# Neural-network predictions for real and hypothetical materials (not first-principles results)

Compound & Symmetry & Case & Method & Remark & Result \\
\hline
RaPbBr$_2$F$_2$ (111) & P4mm & - & ML-r2SCAN & - & surface formation energy 0.31 J/m2 \\
hafnium aluminum oxide Hf$_{16}$AlO$_{31}$ & Pnnn & - & ML-r2SCAN & - & heat of formation -3.65 eV/atom \\
ordered BeS$_{0.6}$Se$_{0.4}$ & I-4m2 & Se$_\text{S}$ center, Δμ at the growth limit of lowest defect ΔH$_f$ & ML-r2SCAN with HSE06 band edges & further charges may be stable & formation energy for E$_F$ in the middle of the band gap 0.00 eV \\
interface of LaScO$_3$ with PbZrO$_3$ grown on SrSnO$_3$(001) & - & - & an ML model of a dielectric-dependent hybrid+SOC & this method failed a lab check & CBM of PbZrO$_3$ relative to LaScO$_3$ -1.96 eV \\
monolayer ZrSe2 on Rh(111) & - & - & ML-r2SCAN+rVV10 with HSE06 band edges & this method failed a lab check & n-type barrier height 0.41 eV \\
Tb6SrGe2Se14 & P3 & - & ML-r2SCAN+rVV10 & - & shear modulus μ 28.5 GPa \\
calcium titanium selenide Ca$_2$TiSe$_4$ & C2/m & (100) facet & ML-r2SCAN & - & surface formation energy 0.30 J/m2 \\
Na$_3$IBr$_2$ & P-31m & - & ML-evGW0 & - & predicted band gap E$_g$ 6.47 eV \\